Crystal; Space group; System; Method; Defect formation energy E_form of a closely spaced antisite pair [eV]
Cr3AsC; I4/mcm; As and Cr on each other's sites, charge: 0; ML-r2SCAN; 4.25